Estimates, from a fitted model

For each compound: ML-estimated unit-cell parameter c [Å]; ML-estimated formation enthalpy [eV per atom]; ML-estimated room-temperature thermal conductivity [W/(cm K)]; ML-estimated incompressibility [GPa]
hexagonal Sn4.92Pd0.95Au2.065Yb2.065 (No. 194), 10.87 -0.60 0.179 75
LaTiMn3O6 (R-3c), 15.76 -2.70 0.0211 130
SrRh5 (P6/mmm), 4.047 -0.08 0.271 160
tetragonal Ca0.8Ba0.2HCl (No. 129), 8.38 -1.78 0.0181 40
CaMn0.98Ni0.02Ge (P4/nmm), 7.35 -0.53 0.0418 57
tetragonal Ga12Ti (No. 139), 6.66 -0.16 0.229 69
hexagonal W0.95Mo0.05B2 (No. 194), 14.59 -0.35 0.500 340
hexagonal Gd3Na3P4Sn (No. 186), 7.91 -1.03 0.0167 51
rhombohedral Bi1.08Sb0.92Te1.36S1.64 (No. 166), 32.32 -0.23 0.0075 44
RbSF6 (R-3), 8.33 -2.08 0.0101 11
hexagonal Tl3Cr2O0.18Cl8.82 (No. 194), 13.23 -1.30 0.0052 20
rhombohedral Nb8.32Ni4.68 (No. 166), 9.21 -0.15 0.134 210
tetragonal CeCuPb3 (No. 107), 11.68 -0.35 0.133 57
rhombohedral AlAs2In (No. 160), 17.36 -0.45 0.082 68
FeMoClO1.2Se2.8 (P4/nmm), 8.44 -0.83 0.0151 21
tetragonal YCu6.8Ga5.2 (No. 139), 7.36 -0.27 0.339 110
hexagonal AsLiYb (No. 187), 5.98 -1.14 0.0279 51
SrNiF3 (P63/mmc), 9.26 -3.04 0.091 90
HgMnS4Br4O4 (I-4), 8.80 -0.88 0.0103 17
rhombohedral CaNa2NiO4 (No. 166), 15.02 -1.87 0.054 110
CsEu(FeP)4 (P4/mmm), 13.08 -0.74 0.0349 58
Sr2La8Ru7 (P42/m), 7.23 -0.19 0.0388 53
hexagonal As3Au7Ca10 (No. 193), 9.29 -0.84 0.219 52
tetragonal Ba0.91Sr0.09MoO4 (No. 88), 13.11 -2.68 0.0325 57
tetragonal CaNi11Ti (No. 139), 7.04 -0.19 0.265 160
hexagonal Ta0.66Hf2.34Al0.81C2 (No. 194), 18.79 -0.88 0.215 190
rhombohedral Mn0.95Co2.05TeO6 (No. 148), 12.64 -1.51 0.0392 160
hexagonal Ir2O9Sr3Zr (No. 194), 12.51 -2.47 0.0222 170
tetragonal BaO7Sc2Tb2 (No. 136), 10.11 -3.80 0.0206 150
hexagonal MgPtSc (No. 189), 3.493 -0.92 0.223 100
hexagonal Al2LaPt3 (No. 191), 4.165 -1.08 0.319 150
tetragonal NaRuSi2 (No. 123), 7.15 -0.35 0.119 80